Estimated by a model fitted to DFT

- Sc2O3 (Ia-3), interstitial B in the +1 charge state, bixbyite: surrogate r2SCAN diffusion barrier 1.51 eV